Q: What does ML-r2SCAN+rVV10 with HSE06 band edges give for Au(111) on a MgSb2O6(001) substrate, lattice match 2 (remark: this method failed a lab check)?
A: The E_c − E_F at the interface is 1.28 eV.

Task: estimate the ML-r2SCAN with HSE06 band edges result for a substitutional Cr impurity at the Hf site in orthorhombic hafnium(IV) oxide (HfO2) (Pbca, no. 61) (in the growth regime where the defect forms most readily) (remark: further charges may be stable).
Answer: E_form (E_F at midgap) 0.88 eV

Q: What does ML-r2SCAN+rVV10 with HSE06 band edges give for RuAl(110)/corundum-type Al2O3(01−12)?
A: The E_c − E_F at the interface is 4.09 eV.

Q: What does ML-r2SCAN+rVV10 with HSE06 band edges give for the SnO(001)/Ca3SiO(110) heterojunction?
A: The valence band offset ΔE_v (positive if lower in Ca3SiO) is -0.54 eV.

Q: What does ML-r2SCAN+rVV10 with HSE06 band edges give for the SrTiO3(100)/SrTiO3(110) heterojunction?
A: The valence band offset ΔE_v (positive if lower in the substrate) is 0.20 eV.

Task: estimate the ML-DFT (r2SCAN) result for hexagonal Y2Pd3H9 (yttrium palladium hydride) (P6/mmm, no. 191).
Answer: estimated energy band gap 0.00 eV

Q: What does ML-DFT (r2SCAN) give for cubic Ac-Th-Bi compound Ac3ThBi4 (Pm-3m, no. 221)?
A: The shear modulus is 28.1 GPa.

Q: What does ML-DFT (r2SCAN) give for monoclinic Y2FeSi2 (yttrium iron silicide) (C2/m, no. 12)?
A: The intraband plasma frequency is 1.27 eV.

Q: What does ML-r2SCAN+U give for monoclinic CuMn2F6 (copper manganese fluoride) (P2_1, no. 4)?
A: The electron effective mass m* is 8.6 m_0.

Q: What does ML-DFT (r2SCAN) give for VNi2Ga on top of O-terminated diamond(100)?
A: The specific interfacial energy is -2.63 J m-2.

Task: estimate the ML-DFT (r2SCAN) result for SrMnTi2O6 (Pmc21) (at 300 K).
Answer: lattice thermal conductivity without isotope scattering 3.6 W/(m·K)

Task: estimate the ML-hybrid DFT (HSE06) result for rhombohedral Cs4CdBi12Si6P4 (R-3, no. 148).
Answer: estimated energy band gap 1.26 eV

Task: estimate the ML-DFT (r2SCAN) result for a (01-12) slab of rhombohedral K2Ta4O11 (potassium tantalum oxide) (R-3c, no. 167).
Answer: E_surf 0.99 J m-2

Q: What does ML-DFT (r2SCAN) give for crystalline V3Ta on a-HfSiO4 (remark: a learned potential made the glass; this method failed a lab check)?
A: The effective metal work function is 4.10 eV.

Q: What does ML-DFT (r2SCAN) give for orthorhombic Ba2SnSe3F2 (Pnma, no. 62)?
A: The direction-averaged phonon thermal conductivity of the isotopically pure crystal at 300 K from the Boltzmann transport equation with r2SCAN is 1.72 W/(m·K).

Q: What does ML-DFT (r2SCAN) give for tetragonal ScSbO4 (I4_1md, no. 109)?
A: The electron effective mass m* is 0.37 m_0.

Task: estimate the ML model of a learned potential result for amorphous lanthanum aluminum silicon oxide (La0.56Al0.28Si0.16O1.58).
Answer: specific mass 4.94 g/cm^3

Q: What does ML-r2SCAN+rVV10 give for Pb(111) on NbSi2(11−21) (C40 structure) (remark: this method failed a lab check)?
A: The work of separation W_sep is 1.44 J m-2.

Task: estimate the ML-r2SCAN+rVV10 result for monoclinic H33C25S2N3O9 (C2/c, no. 15).
Answer: electron effective mass m* 10.5 m_0

Q: What does ML-r2SCAN+rVV10 give for P4/nmm TaMoN(001) on P-6m2 NbN(10-11) (remark: this method failed a lab check)?
A: The work of separation W_sep is 3.53 J m-2.

Q: What does ML-hybrid DFT (HSE06) give for monoclinic Sr4B8Ru7Rh (Pc, no. 7)?
A: The estimated energy band gap is 0.00 eV.

Task: estimate the ML-r2SCAN+rVV10 result for CaSe(100)/HfS2(0001) (remark: this method failed a lab check).
Answer: work of separation W_sep 0.31 J m-2

Q: What does ML-DFT (r2SCAN) give for rhombohedral Ag-Zn-Al compound AgZnAl2 (R3m, no. 160)?
A: The bulk modulus is 94 GPa.

Q: What does ML-r2SCAN with HSE06 band edges give for Mg on Na's site in NaBiTi2O6 (Amm2) (in the growth that favours it most) (remark: further charges may be stable)?
A: The E_form (E_F at midgap) is 0.33 eV.